# Neural-network predictions for materials that may not exist (not simulated directly)

Within ML-r²SCAN with HSE06 band edges, an oxygen monovacancy in V$_8$CeSiO$_{24}$ [Pbcn] (at the chemical potential limit most favorable to the defect) (remark: further charges may be stable) is found to have a formation energy with Fermi level in mid gap of -0.05 eV. Chlorine on the oxygen site in Bi$_2$Ga$_6$Y$_6$O$_{21}$ [Pccn] (at the chemical potential limit most favorable to the defect) was studied in ML-r²SCAN with HSE06 band edges (remark: further charges may be stable), where its formation energy with Fermi level in mid gap equals 2.31 eV. Sulfur on the nitrogen site in H$_{14}$C$_7$N$_2$O$_5$ [Cc] (at the chemical potential limit most favorable to the defect) was studied in ML-r²SCAN with HSE06 band edges (remark: further charges may be stable), where its formation energy with Fermi level in mid gap equals 2.22 eV. Fluorine on the oxygen site in HgLi$_2$O$_2$ [I4/mmm] (at the chemical potential limit most favorable to the defect) was studied in ML-r²SCAN with HSE06 band edges (remark: further charges may be stable), where its formation energy with Fermi level in mid gap equals 1.43 eV.